Estimates from a network trained on simulations for materials that may not exist:

ML-r²SCAN run on FrLa(SeO3)2 (C2/c), (100) surface, from the bulk band edges finished: ionization potential = 5.89 eV
ML-HSE run on Rb2Pu(ClO4)2·6H2O (P21/c), (100) surface, from the bulk band edges finished: ionization potential = 7.39 eV
ML-r²SCAN run on Rb2VO2F3 (Pnma), (120) surface, from the bulk band edges finished: ionization potential = 6.52 eV
ML-r²SCAN run on CaYGaO4 (Pnma), (100) surface, from the bulk band edges finished: ionization potential = 4.64 eV